Estimates, from a fitted model

Table. ML-estimated total thermal conductivity [W/(m K)].
Mg9YCsHg4Te15: 0.70
Sr5Si2Sb6: 1.26
Ca0.4Zn0.6O: 5.6
K2AgDyBr6: 0.411
Y2Mn2GeSe7: 1.12
YPdGe: 13.3
Sr0.12Ca1.88FeBrO3: 4.24
Ba3Ta2Te9 (P21/c): 0.491
BaCr2Se3.4S0.6: 1.35
Al0.94Ga0.06N: 38.4
TaReS4H4: 3.67
Y1.6Nb0.4Mn2O7: 2.59
strontium zirconium selenide (Pnma): 0.97
BeGeP2: 56
FeCr1.6Ce0.4S4 (Fd-3m): 2.27
K4Sb2PdS8: 1.02